Values estimated by a neural network for possibly hypothetical materials (not calculations).

* Mg2FeSbN4 [Pmn21], Mn on Fe's site: an ML model of the study of a defect (r2SCAN, against HSE06's band edges) (remark: further charges may be stable) E_f(defect) at E_F = (E_V + E_C)/2 for the most favorable chemical potentials 0.78 eV
* orthorhombic Y2AlAgGa4 [Amm2, no. 38]: ML-DFT (r2SCAN) Drude plasma frequency 3.42 eV